# ML estimates for known or invented materials (not simulated directly)

Within ML-r2SCAN with HSE06's shift, amorphous Si70Lu30 oxynitride with 65% N (remark: a learned potential made the glass; this method failed a lab check) is found to have a predicted Tauc band gap of 4.4 eV.